| crystal | space group | system | method | remark | result |
|---|---|---|---|---|---|
| amorphous Si28Ag28Se44 | - | - | ML-DFT (r2SCAN) | a learned potential made the glass | ε(0) 13.6 |
| SrCa7Lu16Se32 | P21/m | - | ML-hybrid DFT (HSE06) | - | predicted band gap Eg 2.00 eV |
| Ir4Zn5 | P21/m | - | ML-DFT (r2SCAN) | - | formation enthalpy -0.19 eV per atom |
| In₀.₂₅Ga₀.₇₅As₀.₆₈₇₅Sb₀.₃₁₂₅/In₀.₈₁₂₅Al₀.₁₂₅Ga₀.₀₆₂₅As heterostructure grown on InP(001) | - | - | ML-HSE06+SOC | this method failed a lab check | conduction band offset of In₀.₈₁₂₅Al₀.₁₂₅Ga₀.₀₆₂₅As with respect to In₀.₂₅Ga₀.₇₅As₀.₆₈₇₅Sb₀.₃₁₂₅ -0.21 eV |
| LiCu₇Ga₈O₁₆ | No. 12 | - | ML-DFT (r2SCAN) | - | mh 3.3 m_0 |
| Ta₉Zn₂ | No. 2 | - | ML-DFT (r2SCAN) | - | elastic shear modulus 57 GPa |
| Sr₃InScGe₃O₁₂ | No. 206 | - | ML-r2SCAN+U | - | mh 7.7 m_0 |
| CaPdTiO₅ | No. 58 | - | ML-DFT (r2SCAN) | - | formation enthalpy -2.30 eV per atom |
| CoPtSn | No. 62 | (001) surface plane | ML-DFT (r2SCAN) | - | surface energy per unit area 1.04 J/m^2 |
| FrNb₂Ni₂O₉ | No. 15 | neutral oxygen vacancy, in the oxygen-rich limit | ML-DFT (r2SCAN) | - | defect formation enthalpy ΔHf 0.49 eV |
| CdS0.625Te0.375/CdS0.5Se0.5 on ZnTe(001) | - | - | ML-HSE06+SOC | this method failed a lab check | valence band offset of CdS₀.₆₂₅Te₀.₃₇₅ with respect to CdS₀.₅Se₀.₅ 0.51 eV |
| Ba₃RuH₆O | No. 127 | substitutional thulium impurity at the ruthenium site | ML-hybrid DFT (HSE06) | further charges may be stable; 4f levels left out | charge-state transition level (−/0) referenced to the VBM 2.08 eV |
| Hf₅TiIn₄ | No. 123 | - | ML-r2SCAN, quasi-harmonic to first order | - | r²SCAN orientation-averaged coefficient of linear thermal expansion at room temperature 9.6 ppm/°C |
| CdMgTe₂ | No. 115 | - | ML-r2SCAN+rVV10 | - | orientation-averaged linear expansion coefficient α(300 K) 4.9 ppm/°C |
| Hf₉Zr₃Co₂₁Sn₈C₁₂ | No. 107 | - | ML-DFT-PBEsol | - | compression modulus 197 GPa |
| La₂O₂S(011̄1) (P3̄m1)/Mg₂NF(001) (I4₁/amd) | - | - | ML-r2SCAN+rVV10 with HSE06 band edges | - | valence band offset of La₂O₂S with respect to Mg₂NF -0.94 eV |
| Gd₂TiO₅ | No. 14 | - | ML-DFT-PBEsol | - | predicted band gap Eg 3.55 eV |
| Tl₂NaYF₆ | No. 164 | - | ML-hybrid DFT (HSE06) | - | ε∞ 2.63 |
| largely disordered RhPb gate electrode on a-ZrO₂, with 7 interfacial O atoms per nm² | - | - | ML-DFT (r2SCAN) | a learned potential made the glass; this method failed a lab check | effective work function 5.27 eV |
| NiV gate electrode on a-ZrO₂ | - | - | ML-DFT (r2SCAN) | a learned potential made the glass; this method failed a lab check | effective work function 4.14 eV |
| Sc2Ga3Si | Pmm2 | - | ML-DFT (r2SCAN) | - | predicted band gap Eg 0.00 eV |
| Mo₈P₅ contact to AlGaAs₂(001) | - | - | ML-r2SCAN with HSE06 band edges | this method failed a lab check | ΦBn 0.97 eV |
| Fe₃Hf gate electrode on a-HfO₂ | - | - | ML-DFT (r2SCAN) | a learned potential made the glass | work of separation with slabs frozen at the interface geometry 3.25 J/m^2 |
| Cs2Pb2Se3 | C2/c | - | ML-r2SCAN+rVV10 | - | mh 1.08 m_0 |
| ScF₃ | No. 165 | native scandium interstitial | ML-r2SCAN with HSE06 band edges | further charges may be stable | charge-state transition level (0/+) referenced to the VBM 7.73 eV |
| andalusite (Al₂SiO₅) | - | substitutional nitrogen impurity at the oxygen site | ML-hybrid DFT (HSE06) | further charges may be stable | charge-state transition level (0/+) referenced to the VBM 1.00 eV |
| VRh on GaP(001) | - | - | ML-r2SCAN with HSE06 band edges | this method failed a lab check | ΦBn 1.14 eV |
| Y₄GeO₈ | No. 62 | substitutional carbon impurity at the oxygen site | ML-r2SCAN with HSE06 band edges | further charges may be stable | charge-state transition level (0/+) referenced to the VBM 2.59 eV |
| a-In₀.₄₄Hf₀.₃₇Sn₀.₀₉Al₀.₁O₁.₇₃ | - | - | ML-r2SCAN+rVV10 | a learned potential made the glass | dens. 7.56 g cm⁻³ |
| SbHfInRh | No. 216 | - | ML-DFT (r2SCAN) | - | formation enthalpy -0.40 eV per atom |
| Pnnm In4Se3(010) on Pm-3m BaMoO3(100) | - | - | ML-r2SCAN+rVV10 | this method failed a lab check | work of separation W_sep 0.73 J/m^2 |
| amorphous Ta55Si19Pd15Sc11 oxide | - | - | ML-DFT (r2SCAN) | a learned potential made the glass | formation energy per atom -2.78 eV per atom |